Output of a DFT surrogate for materials that may not exist (not first-principles results).

Calculations on CuBiSb4Se8 (F-43m) with ML-DFT-r2SCAN yield a hole effective mass of 0.84 mₑ. Calculations on Na4Ge2Si3O12 (P1) with ML-DFT-r2SCAN yield a hole effective mass of 10.0 mₑ. Calculations on In3PO7 (C2221) with ML-DFT-r2SCAN yield a hole effective mass of 2.35 mₑ. With ML-r²SCAN+rVV10, we obtain for RbCBr4 (P4/mmm) a hole effective mass of 1.90 mₑ. Calculations on Zn8As2SeS3I2 (C2/m) with ML-DFT-r2SCAN yield a hole effective mass of 0.62 mₑ. With ML-DFT-r2SCAN, we obtain for Ba3Bi(BO3)3 (R-3) a hole effective mass of 5.6 mₑ. With ML-DFT-r2SCAN, we obtain for Rb2CuVO4 (F-43m) a hole effective mass of 6.4 mₑ. With ML-DFT-r2SCAN, we obtain for CsRb2Na3Th3O9 (C2/m) a hole effective mass of 4.4 mₑ. Calculations on LaY2Sc3F18 (Cm) with ML-DFT-r2SCAN yield a hole effective mass of 13.9 mₑ. With ML-r²SCAN+rVV10, we obtain for Ge14H16N14Zn (C2/m) a hole effective mass of 3.08 mₑ. With ML-r²SCAN+rVV10, we obtain for RbHgSbS3 (P21/c) a hole effective mass of 1.92 mₑ. With ML-DFT-r2SCAN, we obtain for YAg2BiS4 (P2/m) a hole effective mass of 0.35 mₑ. Calculations on Na2YGeBi15O27 (R3) with ML-r²SCAN, averaged at 300 K, over all directions yield a ⟨m_h*⟩ of 4.5 mₑ. Calculations on ZnNO3F (P-1) with ML-DFT-r2SCAN yield a hole effective mass of 4.8 mₑ. With ML-DFT-r2SCAN, we obtain for K2AgB13F16 (C2/c) a hole effective mass of 8.6 mₑ. With ML-DFT-r2SCAN, we obtain for KCaF4 (C2/c) a hole effective mass of 10.6 mₑ.